All values below are estimates from a machine-learned model of what the named method would give, not calculations or measurements. Some random noise has been added.

The entry for one B atom in place of a host Si atom at the boundary between Si(001) and a film of Os (remark: an idealized interface) records the ML-r2SCAN interface segregation energy as -0.4 eV.
We report the ML-HSE06 binding energy (drop in energy from two distant neutral defects to one neutral pair) for the nearest-neighbour configuration of the Sc_Sn substitutional defect and the W_Sn substitutional defect in SnO as about -0.1 eV.
The value we adopt for the ML-r2SCAN relaxed separation work (lower of the values for leaving the impurity on the film or on the substrate) of a film of Sc(0001) on VB(101) (CrB structure) with Mn impurities at 4.4e14 cm⁻² at the interface (remark: not checked against measurements) is 4.0 J/m².
With exchange and correlation described by ML-HSE06, the association energy (energy released on pairing, with all species neutral) for the H_O substitutional defect with Re at a site normally held by Al as its nearest neighbour in LaAlO3 (R-3c) is about 1.31 eV.
For the relaxed separation energy per unit area of the In(101)/Nb-ended NbB2(0001) (aluminium diboride structure) junction incorporating 0.25 ML of S (remark: not checked against measurements), ML-r2SCAN yields 2.0 J/m².
Going by ML-r2SCAN, the work of separation (relaxed, with the impurity staying on whichever surface gives the lower energy) for RuAl(110) in contact with rhenium diboride-type ReB2(11-20) across an interface containing 8.0e14 atoms/cm² of Zr (remark: not checked against measurements) should be about 3.1 J/m2.
Question: For the Ta5Si3/Ge(001) interface with one Sn atom in place of a host Ge atom (remark: an idealized interface), what is the interface segregation energy (lowest-energy interface site minus semiconductor bulk site) in ML-r2SCAN? Answer: -0.6 eV.
Within ML-r2SCAN, the work of adhesion (energy per area to part the interface into relaxed surfaces, leaving the impurity where the energy is lower) for MgO(001) (rock salt structure) coated with Y(0001), with 5.1e14 atoms/cm² of F at the boundary (remark: not checked against measurements) comes to 0.33 J/m2.
Note that the ML-HSE06 binding energy for Co at a site normally held by Ge as a nearest neighbour of a single Si vacancy in SiGe, ordered as zinc blende (the real alloy is random) (remark: all defects neutral) is about 2.01 eV.
The predicted relaxed adhesion energy (work per area to split the interface, minimized over which surface keeps the impurity) for Ta(110) in contact with In2O3(110) (bixbyite structure) across an interface containing 1.2e15 atoms/cm² of B (remark: this method failed a lab check: a work of adhesion's change between two substrates), using ML-r2SCAN+rVV10, is 2.3 J/m².
Within ML-r2SCAN, the dopant segregation energy for Ga on the Si sublattice where Y5Ge3 meets Si(111) (remark: an idealized interface) comes to -0.9 eV.
ML-HSE06 puts the incremental interstitial binding energy for the Ni_i defect trapped by the vacancy-centred Zn4V cluster in silicon (remark: all defects neutral) at 1.7 eV.
Within ML-r2SCAN, the segregation energy (best interface site versus semiconductor bulk, negative values favour pile-up) for an extra H atom between lattice sites at an interface site in the ZrMo2/Si(001) stack (remark: an idealized interface) comes to -1.2 eV.
With the ML-r2SCAN functional, the relaxed work of separation for the Tl(0001)/lithium niobate-type LiTaO3(10-10) junction incorporating F at 1.67 monolayer coverage (remark: not checked against measurements) works out to 0.66 J/m2.
Note on the Nb(110)/PtCoO2(01-12) (delafossite structure) boundary decorated with 0.17 ML of H (remark: not checked against measurements): relaxed interfacial work of separation with ML-r2SCAN is 3.53 J/m2.
Checked the ML-r2SCAN work of separation for a layer of Cr(110) on a substrate of CaF2(111) (fluorite structure) with 7.9e14 atoms/cm² of C sandwiched between them (remark: not checked against measurements) and got 0.5 J/m2.
Q: What is the ML-HSE06 incremental binding energy (separate cluster and interstitial minus the combined complex, all neutral) for a vacancy whose nearest neighbours include four Sb in Si with an extra Ag atom between lattice sites attached? A: about 1.94 eV.
